# A fitted model's guesses for materials that may not exist (not calculations)

When amorphous Ge36S40Te24 is calculated with ML-r2SCAN+rVV10 (remark: a learned potential made the glass), the ΔE_form is -0.14 eV per atom. We ran ML-r²SCAN on the (20-1) surface of TiTaMo (space group C2/m) and found that its surface energy is 2.52 J m⁻².